Estimated by a model fitted to DFT

We ran estimated HSE06 on the In_Zr-Co_i pair in monoclinic ZrO2 and found that its binding energy (positive if they attract) (In_Zr(-1) + Co_i(+1) → In_Zr–Co_i(0)) is 0.48 eV.
We ran estimated HSE06 on the F_i-K_i complex in baddeleyite-type HfO2 and found that its binding energy (positive if they attract) (between neutral defects) is 4.96 eV.
When Mn on the Ga site paired with a Ta_Ga substitution in wurtzite GaN (P63mc) is calculated with ML-HSE06, the binding energy (positive if they attract) (Mn_Ga(-1) + Ta_Ga(+2) → Mn_Ga–Ta_Ga(+1)) is 1.19 eV.
We ran estimated HSE06 on a complex of Be substituting for Zr and substitutional Li on the Hf sublattice in HfZrO4 (Pc) (an ordered alloy) and found that its energy released by the reaction Be_Zr(-2) + Li_Hf(-3) → Be_Zr–Li_Hf(-5) is -0.57 eV.
When a N_O substitution beside Lu at a Ga site in InGaZnO4 (P2/m) (an ordered alloy) is calculated with ML-estimated HSE06, the binding energy with pair and constituents neutral is -0.24 eV.
When a nearest-neighbor pair of a Li atom occupying a Si site and Li at a Si site in sinoite (Si2N2O) is calculated with surrogate HSE06, the pair binding energy (Li_Si(0) + Li_Si(0) → Li_Si–Li_Si(0)) is 2.65 eV.
We ran ML-HSE06 on the Nb_Si substitutional defect in the first coordination shell of the Re-on-Si substitution in β-Si3N4 and found that its binding energy (positive if they attract) (Nb_Si(+1) + Re_Si(+2) → Nb_Si–Re_Si(+3)) is -0.95 eV.
When Te on As's site next to interstitial Li in zinc-blende GaAs is calculated with ML-HSE06, the binding energy at E_F = the conduction band's bottom is -0.34 eV.
When a C atom occupying a Sc site next to a Li interstitial in bixbyite Sc2O3 is calculated with ML-HSE06, the binding energy (positive if they attract) (C_Sc(-3) + Li_i(+1) → C_Sc–Li_i(-2)) is 2.23 eV.
We ran ML-predicted HSE06 on the Ca_In-Cu_In complex in zinc-blende InP (F-43m) and found that its complex binding energy with E_F at mid-gap is -0.27 eV.
We ran estimated HSE06 on a single C atom replacing Al in the first coordination shell of Re occupying one Al site in corundum (Al2O3) and found that its pair binding energy for a Fermi level at mid-gap is 0.72 eV.
We ran estimated HSE06 on the Ag_Si-Pt_Si complex in 4H-SiC and found that its fixed-charge binding energy for Ag_Si(-2) + Pt_Si(-1) → Ag_Si–Pt_Si(-3) is -0.12 eV.